Machine-learning estimates, not calculations

Compound, Method, Remark, W_sep [J/m^2]
P63/mmc Zr3Al3C5(0001) on Pnma NiSi(001), ML-estimated r²SCAN+rVV10, -, 2.6
Bi2Ru2O7(111) [Fd-3m] on top of PtS2(0001) [P-3m1], ML-estimated r²SCAN+rVV10, this method failed a lab check: work of separation, 1
BaAg5(11-21) [P6/mmm] on top of W5Si3(101) [I4/mcm], ML-estimated r²SCAN+rVV10, -, 2.6
P4/mmm CuAu(110) on Im-3m Cr(100), ML-estimated r²SCAN+rVV10, -, 3
Sc5Ge3(10-11) [P6_3/mcm] on top of Gd2BiO2(103) [I4/mmm], ML-estimated r²SCAN+rVV10, -, 2
Cmcm ScGe(111) on Im-3m Na(110), ML-estimated r²SCAN+rVV10, -, 0.9
ZrW2(111) [Fd-3m] on top of V5Si3(101) [I4/mcm], ML-estimated r²SCAN+rVV10, -, 5.5
MgAl2O4(110) [Fd-3m] on top of PbS(110) [Fm-3m], ML-estimated r²SCAN+rVV10, -, 0.9